Rough figures, taken from calculations and perturbed at random

| crystal | symmetry | case | functional | remark | result |
|---|---|---|---|---|---|
| h-BN | - | nitrogen-carbon pair (N_{B}–C_{B}) | approximate HSE06 | - | (0/−1) thermodynamic transition level above the valence band edge 4.32 eV |
| wurtzite AlN | P63mc | Ca on Al's site next to O on N's site | approximate HSE06 | - | (+1/0) thermodynamic transition level above the valence band edge 0.48 eV |
| 4H-SiC | P63mc | fluorine hopping between interstitial positions, q = -1 | approximate r²SCAN | - | migration energy for two-dimensional diffusion in the (0 0 1) plane 2.68 eV |
| zinc-blende BAs | F-43m | tungsten hopping between interstitial positions, q = 0 | approximate HSE06 | In r2SCAN the search met a form with two or more host atoms on other elements' sites, 2.8 eV under the path's top | E_mig for 3D diffusion 3.35 eV |
| monoclinic HfO2 | P21/c | Al on Hf's site next to Y on Hf's site | approximate HSE06 | the host may rearrange around Al_Hf–Y_Hf(0); the host may rearrange around Al_Hf(+1); the host may rearrange around Y_Hf(+1) | Eb (Fermi level at the host's own trapped hole's level, positive if bound) 1.34 eV |
| diamond cubic Si | Fd-3m | C on Si's site next to S on Si's site | approximate HSE06 | - | Eb ((C_{Si}-S_{Si})^{+1} formed from C_{Si}^{0} + S_{Si}^{+1}, positive if bound) 0.85 eV |
| quartz-type GeO2 | - | hydrogen-yttrium pair (H_{i}–Y_{Ge}) | approximate HSE06 | Y_Ge can rearrange into a lower defect | Eb (neutral defects, positive if bound) 5.06 eV |
| monoclinic Ga2O3 | - | magnesium-carbon pair (Mg_{Ga}–C_{O}) | approximate HSE06 | - | (−1/−2) thermodynamic transition level below the conduction band edge 0.61 eV |
| MgO | Fm-3m | Li on Mg's site next to Ti on Mg's site | approximate HSE06 | - | (+1/0) thermodynamic transition level above the valence band edge 2.68 eV |
| InGaZnO4 | P2/m | F on O's site next to Sn on In's site, an ordered alloy | approximate HSE06 | at or just beyond a band edge in HSE06 | (+2/0) thermodynamic transition level above the valence band edge 2.87 eV |
| θ-Al2O3 | C2/m | vacancy-assisted diffusion of substitutional lanthanum on aluminum sites, q = -3 | approximate r²SCAN | The r2SCAN search in the smaller supercell gave a path whose top lies 0.3 eV above this path's highest saddle in that same cell | migration energy barrier along the [0 1 0] direction 2.44 eV |
| anatase (TiO2) | - | yttrium-nitrogen pair (Y_{Ti}–N_{O}) | approximate HSE06 | - | Eb (neutral defects, positive if bound) 1.46 eV |
| alpha-quartz SiO2 | P3221 | F on O's site next to Mg on Si's site | approximate HSE06 | the host may rearrange around F_O–Mg_Si(+2); the host may rearrange around F_O–Mg_Si(+1) | (+2/+1) thermodynamic transition level above the valence band edge 0.3 eV |
| molybdenite (MoS2) | P63/mmc | selenium-phosphorus pair (Se_{S}–P_{S}) | approximate HSE06 | P_S–Se_S(-1) has its parts in two layers | Eb ((P_{S}-Se_{S})^{-1} formed from P_{S}^{-1} + Se_{S}^{0}, positive if bound) -0.3 eV |
| GaP | - | sulfur-cadmium pair (S_{P}–Cd_{Ga}) | approximate HSE06 | - | Eb (n-type limit, EF = Ec, positive if bound) 0.33 eV |
| A-type La2O3 | - | vacancy-fluorine pair (v_{O}–F_{O}) | approximate HSE06 | - | (+1/−1) thermodynamic transition level above the valence band edge 4.3 eV |